Estimated by a model fitted to DFT

compound & space group & system & functional & remark & result \\
\hline
wurtzite GaN & P63mc & Al_Ga substitution next to a lutetium atom occupying a gallium site & ML-HSE06 & - & binding energy (positive if they attract) (Fermi level at the conduction band's bottom) 0.02 eV \\
MgO & - & interstitial Y atom in the +3 charge state, rock-salt & ML-predicted r2SCAN & - & migration barrier 2.92 eV \\
2H-MoS2 & P63/mmc & C_S-Mg_Mo complex & surrogate HSE06 & - & reaction energy gain for C_S(-1) + Mg_Mo(-2) → C_S–Mg_Mo(-3) -0.12 eV \\
cubic Sc2O3 & Ia-3 & Re substituting for Sc beside a F atom occupying an O site & ML-HSE06 & - & complex binding energy for total charge +3 -0.57 eV \\
GaP & - & +2 state of interstitially diffusing Zr, zinc-blende & surrogate HSE06 & - & rate-limiting migration barrier 1.77 eV \\
diamond cubic Si & Fd-3m & Si interstitial immediately neighbouring one Pd atom in place of a host Si atom & ML-predicted HSE06 & - & binding energy (positive if they attract) (Fermi level at the conduction band's bottom) 2.32 eV \\
tetragonal SrTiO3 & - & F interstitial paired with Li occupying one Ti site at nearest-neighbour distance & ML-predicted HSE06 & - & binding energy (Fermi level at mid-gap) 0.2 eV \\
monoclinic HfO2 & - & Zr on Hf's site next to interstitial H & surrogate HSE06 & - & binding energy of the complex formed via Zr_Hf(0) + H_i(+1) → Zr_Hf–H_i(+1) 0.01 eV \\
bixbyite In2O3 & Ia-3 & Fe_i defect as a nearest neighbour of substitutional Si on the In site & estimated HSE06 & shallow levels aren't counted & transition level above valence band (+3/+2) 1.77 eV \\
ZnS & F-43m & migration of interstitial ruthenium, zinc-blende, charge 0 & ML-r2SCAN & - & kinetic barrier to long-range diffusion 1.01 eV \\
zinc-blende InP & F-43m & Ba_In-F_P pair & ML-HSE06 & - & pair binding energy at total charge 0 1.54 eV \\
C & Fd-3m & N atom occupying a C site paired with a Mn_i interstitial & surrogate HSE06 & - & complex binding energy, N_C(0) + Mn_i(+1) → N_C–Mn_i(+1) 2.96 eV \\
wurtzite ZnO & P63mc & F on the O sublattice next to Br at a site normally held by O & estimated HSE06 & - & energy gain upon Br_O(+1) + F_O(+1) → Br_O–F_O(+2) -0.39 eV \\
4H-SiC & - & V_C-Na_i pair & ML-predicted HSE06 & shallow levels aren't counted & transition level above valence band (+2/+1) 1.15 eV \\
zinc-blende SiGe & - & nearest-neighbor pair of an extra, interstitial N atom and F substituting for Ge, an ordered alloy & ML-HSE06 & shallow levels aren't counted & ε(+1/0) referenced to the valence band edge 0.7 eV \\
ZrSiO4 & I41/amd & O-site S with an adjacent O vacancy, q = +2, zircon-type & surrogate r2SCAN & - & migration enthalpy 2.34 eV \\
bulk hexagonal BN & - & single Co interstitial paired with the Cr_i defect at nearest-neighbour distance & ML-estimated HSE06 & - & binding energy when E_F lies at mid-gap -0.27 eV \\
CaF2 & Fm-3m & interstitially diffusing Re carrying total charge +1, fluorite-type & surrogate r2SCAN & - & diffusion barrier 1.71 eV \\
monoclinic ZrO2 & P21/c & S on O's site next to interstitial Li & ML-estimated HSE06 & shallow levels aren't counted & 0/-1 level below the conduction band minimum 0.21 eV \\
α-SnO & - & In on Sn's site next to Zr on Sn's site & estimated HSE06 & - & complex binding energy, In_Sn(-1) + Zr_Sn(0) → In_Sn–Zr_Sn(-1) 0.02 eV \\
β-Si3N4 & - & Ge_Si-Y_Si complex & ML-HSE06 & - & complex binding energy for total charge -1 -0.05 eV \\
w-AlN & - & substitutional magnesium on the aluminum sublattice next to a tellurium atom occupying a nitrogen site & estimated HSE06 & - & binding energy with the Fermi level at the valence band's top 2.19 eV \\
GeO2 & - & B(i), q = +3, rutile & surrogate HSE06 & - & activation energy for migration 1.05 eV \\
rhombohedral LiTaO3 & - & As_O–V_O pair with charge +1 & ML-estimated r2SCAN & - & rate-limiting migration barrier 2.55 eV \\
rutile TiO2 & - & Cu on Ti's site next to Ta on Ti's site & ML-HSE06 & - & fixed-charge binding energy for Cu_Ti(-1) + Ta_Ti(+1) → Cu_Ti–Ta_Ti(0) 0.18 eV \\
Hf0.5Zr0.5O2 in hafnia's polar orthorhombic form, with Hf and Zr in alternate (001) planes & - & interstitially diffusing Ga in charge state -1 & ML-predicted HSE06 & - & migration energy 1.1 eV \\
2H-WSe2 & - & Ti_W-Ti_W pair & estimated HSE06 & - & binding energy with the Fermi level at the valence band's top 0.11 eV \\
alpha-Al2O3 & R-3c & Ti occupying one Al site directly beside an extra Cr atom between lattice sites & ML-estimated HSE06 & - & binding energy for Ti_Al(0) + Cr_i(0) → Ti_Al–Cr_i(0) 1.07 eV \\
sphalerite-type CdTe & - & extra, interstitial F atom paired with interstitial N & estimated HSE06 & shallow levels aren't counted & ε(+1/0) measured down from the conduction band edge 1.26 eV \\
β-Ga2O3 & C2/m & nearest-neighbour pair of one Mo atom in place of a host Ga atom and a single Mo atom replacing Ga & ML-predicted HSE06 & - & binding energy of the pair in charge state +2 -0.3 eV \\
B3 AlAs & - & one Fe atom in an interstitial position in the first coordination shell of the H interstitial & ML-HSE06 & shallow levels aren't counted & transition level above valence band (+1/0) 0.86 eV \\
α-quartz SiO2 & P3221 & B on Si's site next to interstitial vanadium (V, which isn't a vacancy) & surrogate DFT-HSE06 & - & binding energy (positive if they attract) (B_Si(-1) + vanadium_i(+2) → B_Si–vanadium_i(+1)) 3.47 eV \\